Surrogate-model predictions for possibly hypothetical materials (not calculations).

ML-r²SCAN+rVV10 run on cubic GaSb(110)/rhombohedral Al₂O₃(011̄2) interface (remark: this method failed a lab check) finished: work of separation = 0.5 J/m²
ML-r2SCAN run on amorphous SiO₂/HfO₂ with a mixed-oxide dipole layer (75% Y, 25% Ti) (remark: a learned potential made the glass; this method failed a lab check; the HfO2 is largely crystalline) finished: threshold shift = -0.28 V
ML-r²SCAN+rVV10 run on Co(0001)/single-layer SnSe contact finished: unrelaxed work of separation = 2.3 J/m²
ML-RPBE run on GdCuTa (P63mc), (10-12) surface finished: adsorption energy of S by RPBE = -3.2 eV